Estimates, from a fitted model

Columns: ML-estimated band gap [eV]; ML-estimated formation enthalpy [eV/atom]; ML-estimated Debye θ [K]; ML-estimated Young modulus [GPa]; ML-estimated melting point T_m [K]
AuCl$_{6}$I$_{7}$K$_{3}$Rb | 1.55 -1.06 120 13 525
Mg$_{0.1}$Ni$_{0.9}$O [Fm-3m, cubic] | 3.88 -1.42 620 230 2093
Zr$_{2}$Ca$_{3}$S$_{7}$ | 1.96 -2.09 340 79 1692
Ce$_{15}$Ga$_{8}$N$_{25}$ | 2.57 -1.45 420 190 1938
BaIn0.1Ga1.9GeSe6 | 2.33 -1.00 210 50 1156
Ca$_{2}$GaNbO$_{6}$ | 3.88 -3.03 550 210 2104
Ba1.6Sr0.4GdSbO6 | 4.30 -2.99 410 170 2227
AsOsO | 1.51 -0.70 450 300 1675
Li$_{7}$Si$_{2}$Br$_{3}$N$_{4}$ | 4.70 -1.29 420 80 1170
Sc$_{0.73}$N$_{1.27}$O$_{3}$ | 3.15 -1.42 340 47 775
Fe$_{2}$OsTe$_{2}$O$_{10}$ | 2.11 -1.35 340 100 1124
CuAl$_{0.06}$Ga$_{0.94}$Te$_{2}$ | 1.33 -0.37 230 65 1103
ordered GeTe$_{0.5}$S$_{0.5}$ | 0.85 -0.24 200 39 835
Ba$_{2}$MgP$_{2}$ | 1.37 -1.16 240 55 1560
TaAgSe$_{1.9}$Te$_{0.1}$O$_{7}$ | 3.49 -1.49 310 90 1062
Li$_{1.8}$Cu$_{0.2}$Te | 2.72 -1.06 270 47 1204
Si$_{0.97}$Ge$_{0.03}$Pb$_{2}$S$_{4}$ | 2.26 -0.66 190 38 1038
Zn$_{0.98}$Mg$_{0.02}$Te | 2.31 -0.61 220 59 1475
AlGaB2Sb4 | 0.95 0.03 340 110 1087
K2La1.84Y0.16Ti3O10 | 3.44 -3.32 500 170 1828
PbBi$_{1.05}$Sb$_{0.95}$Te$_{4}$ [R-3m, rhombohedral] | 0.19 -0.22 160 51 877
Sr$_{3}$O$_{4}$ | 3.81 -2.72 380 110 1797
EuY7O12 | 4.33 -3.91 470 180 2535
NaNbAl$_{0.0045}$B$_{0.0005}$O$_{3}$ | 3.47 -2.71 490 140 1602
K$_{2}$LiAs | 1.19 -0.56 230 24 962
HgSeBr | 2.23 -0.38 120 26 625
Cu$_{0.32}$Li$_{0.68}$GaO$_{2}$ | 3.04 -2.08 530 160 1552
BiTlOSe | 0.60 -0.74 160 51 962
CoAl2As2O7 | 3.19 -2.21 400 80 1265
Rb2Bi2SeS3 | 1.14 -0.80 190 48 1071
RbBi$_{3}$Cl$_{3}$F$_{25}$ | 4.00 -1.43 160 19 369
AlH$_{3}$Br$_{3}$N | 5.54 -0.95 170 15 442